According to ML-r²SCAN with HSE06 band edges, fluorine-site chlorine in Ba3HfF10 (Cmcm) (at the allowed chemical potentials that minimize its formation energy) (remark: further charges may be stable) has a formation energy with Fermi level in mid gap of 0.87 eV.